A machine-learned model estimated all of the following values to approximate the stated functional; they are not calculations or measurements. Some random noise has been added.

Estimated interfacial work of separation (both surfaces relaxed, impurity retained by the one that binds it more strongly) for Sc(0001)/W2C(111) (ζ-Fe2N structure) with 10.2 atoms/nm² of H between film and substrate (remark: not checked against measurements) (surrogate r2SCAN): about 3.1 J/m2.
The surrogate HSE06 number for the neutral-interstitial binding energy of the vacancy-centred Zn4V cluster in Si (Fd-3m) with an extra Cl atom between lattice sites attached is about 5.6 eV.
Q: What is the surrogate HSE06 neutral complex binding energy for the 1NN complex of Ag occupying one Ge site with Ni at an interstitial site in SiGe? A: 1.7 eV.
Note that the surrogate r2SCAN relaxed work of adhesion for In(101) on RuSi(110) (caesium chloride structure) with 2.8e14 B atoms per square centimetre between them (remark: not checked against measurements) is 1.47 J/m2.
